Neural-network predictions for possibly hypothetical materials.

Within ML-r2SCAN, Ag4GaO (0001) [P63/mmc, no. 194] is found to have a r²SCAN ΔE_ads(N) of 2.12 eV.

The (111) surface of Mn2Pt5 [C2/c] was studied in ML-RPBE, where its E_ads of CO (RPBE) equals -1.51 eV.